Ba8Pd2PtIr (P2/m); ML-r2SCAN; elastic constant (C66): 10 GPa
Sc2V2Pd (#65); ML-r2SCAN; elastic constant (C66): 45 GPa